# Surrogate-model predictions for known or invented materials (not calculations)

compound  symmetry  method  remark  predicted VBM–CBM gap [eV]
gadolinium palladium oxide (Gd$_2$Pd$_2$O$_7$)  Fd$\bar{3}$m  ML-HSE06  -  2.35
RbAl$_6$TlAu$_2$Br$_6$  P$\bar{1}$  ML-HSE06  -  1.21
Hf$_3$Zr$_2$Al$_2$Se$_4$S$_{13}$  P2$_1$/c  ML-HSE06+D3  -  1.53
sodium strontium neptunium sulfide (Na$_3$Sr$_2$NpS$_6$)  C2/m  ML-HSE06  -  1.87
barium iron zinc oxide (Ba$_9$Fe$_2$Zn$_4$O$_{14}$)  C2/m  ML-GW (G0W0 from r²SCAN)  -  2.01
Er2MoO5  P4/m  ML-HSE06  4f levels left out  1.36
Ga$_4$ZrSn$_2$CO$_{14}$  P1  ML-HSE06  -  4.05
Te6Se2Cl2O13  Cmcm  ML-HSE06  -  3.59